Estimates, from a fitted model

For each compound: ML-estimated fusion temperature [K]; ML-estimated bulk modulus K [gigapascals]; ML-estimated Young's modulus [gigapascals]; ML-estimated Debye temperature [kelvin]; ML-estimated formation enthalpy [eV/atom]
AlVBr6 (P21), 597, 11.2, 18.0, 139, -1.22
Zr2CdNi3 (Fd-3m), 1516, 143, 169, 333, -0.41
Fe4Se3S, 1251, 35.9, 54, 217, -0.41
Mn3As, 1291, 78, 125, 336, -0.24
KFe13, 1500, 116, 155, 381, 0.07
Rb2SI6 (Fm-3m), 737, 13.6, 16.5, 113, -0.68
Pd2O5, 1068, 117, 141, 387, -0.26
GeRh3, 1650, 240, 227, 343, -0.36